ML-r2SCAN gives ZnRu7 [P42nm] a reflectance at 550 nm of 73.1 %.
ML-r2SCAN gives YbInCu8Ir [Pnnn] a reflectance at 550 nm of 63.2 %.
ML-r2SCAN gives YMg2Pt [Cmcm] a reflectance at 550 nm of 61.2 %.
ML-r2SCAN gives HfTaNb4 [F-43m] a reflectance at 550 nm of 60.2 %.
ML-r2SCAN predicts that Ba2Ir2Au3Sn [Cm] has a reflectance at 550 nm of 47.1 %.
ML-r2SCAN gives Ba2Ir2Al [Immm] a reflectance at 550 nm of 45.6 %.
ML-r2SCAN+rVV10 gives RbYbS2 [R-3m] a reflectance at 550 nm of 12.4 %.
ML-r2SCAN predicts that SrY7ScZnNi3Pd [Cm] has a reflectance at 550 nm of 51.1 %.
ML-r2SCAN gives Mo4PdC2 [Cmcm] a reflectance at 550 nm of 58.2 %.
ML-r2SCAN predicts that Ta6NbW2 [C2/m] has a reflectance at 550 nm of 49.5 %.
ML-r2SCAN predicts that Mn2Cu15Pd3Rh6 [C2/m] has a reflectance at 550 nm of 62.5 %.
ML-r2SCAN predicts that LaMgIrSi2 [I-4m2] has a reflectance at 550 nm of 48.5 %.
ML-r2SCAN gives LaPt3Ga5 [Cmcm] a reflectance at 550 nm of 53.4 %.
ML-r2SCAN predicts that Nb5V5Co5Tc2Ni3 [R-3m] has a reflectance at 550 nm of 61.0 %.
ML-r2SCAN predicts that Sc4In3Sn [Pmm2] has a reflectance at 550 nm of 44.4 %.
ML-r2SCAN predicts that Ba2CdInPd2W [P1] has a reflectance at 550 nm of 49.0 %.